Wherever a method is named below, the value is a machine-learned estimate of what it would give, not a calculation or measurement. Some random noise has been added.

Within the estimated r2SCAN approximation, the relaxed interfacial work of separation for Au(001) on aluminium diboride-type ScB2(10-11) with an amount of C equivalent to 1/2 ML trapped beneath the film (remark: not checked against measurements) takes the value 1.2 J/m².
Question: For the Ru interstitial sitting between the BaGe film and the Si(001) surface (remark: an idealized interface), what is the minimum segregation energy (interface minus semiconductor interior, at the most favourable site) in estimated r2SCAN? Answer: -0.6 eV.
Result for a vacancy whose nearest neighbours include one In and three N in silicon, estimated HSE06 level, total binding energy (neutral cluster relative to all its separate neutral parts, positive if bound): about 8.8 eV.
If you need the binding energy (separated minus paired, all defects neutral) for Ni on the Ge sublattice and the vanadium-on-Ge substitution on neighbouring sites in SiGe (F-43m), estimated HSE06 gives 1.1 eV.
Checked the estimated HSE06 interstitial binding energy (relative to the existing neutral cluster and a distant neutral interstitial, positive if bound) for the vacancy-centred Be2V cluster in silicon after capturing the Co interstitial and got 2.1 eV.
For reference, the estimated r2SCAN+rVV10 work of separation after relaxation for Cd(0001) in contact with matlockite-type LaOBr(001) across an interface containing H at 0.17 monolayer coverage (remark: this method failed a lab check: a work of adhesion's change between two substrates) is 0.3 J/m².
In estimated r2SCAN, the dopant segregation energy associated with Sn on a host lattice site placed at the ZrGa-on-Si(110) interface (remark: an idealized interface) is -0.2 eV.
Method: estimated r2SCAN; property: dopant segregation energy (best interface site relative to the semiconductor interior, negative if the interface is preferred); structure: the Ge-on-Si substitution at the plane of contact between Ca5Ge3 (relaxed from COD 1525750) and Si(001) (remark: an idealized interface); value: about -0.15 eV.
The table lists the estimated HSE06 binding energy (separated minus paired, all defects neutral) for an interstitial Pd atom in the first coordination shell of one Br atom in place of a host Si atom in Si (Fd-3m) as about 2.24 eV.
Estimated r2SCAN puts the relaxed adhesion energy (work per area to split the interface, minimized over which surface keeps the impurity) for the Re(0001)/Ta-ended CuAl2-type Ta2B(001) boundary decorated with S at a coverage of 0.33 ML (remark: not checked against measurements) at 2.6 J/m².
For the interfacial work of separation of CoAl(110) in contact with C54-type TiSi2(111) across an interface containing 4.5e14 Cr atoms per square centimetre (remark: this method has passed no lab check, and failed one on pairs that react), estimated r2SCAN+rVV10 yields about 3.6 J/m2.
For the defect-pair binding energy (all species neutral, positive for attraction) of the first-neighbour pair formed by Al on the Ge sublattice and the F-on-Ge substitution in SiGe, ordered as zinc blende (the real alloy is random), estimated HSE06 yields 1.0 eV.
Q: What is the estimated HSE06 pair binding strength (energy by which the neutral pair lies below its separate neutral constituents) for GaN with one Ag atom in an interstitial position sitting right next to a single O interstitial? A: 2.7 eV.
Property: pair binding energy (energy of the isolated neutral defects minus that of the neutral pair); system: an extra F atom between lattice sites in the first coordination shell of a single Cu interstitial in silicon; estimated HSE06 value: 0.50 eV.
The estimated r2SCAN result for the segregation energy (best interface site versus semiconductor bulk, negative values favour pile-up) of an extra Sc atom between lattice sites at the interface that Si(001) forms with amorphous Tb2O3 (remark: an idealized interface; a learned potential made the glass) is -3.76 eV.
Note that the estimated HSE06 defect-pair binding energy (all species neutral, positive for attraction) for one P atom in place of a host Si atom directly beside the Zr-on-Ge substitution in SiGe (F-43m) is 1.2 eV.
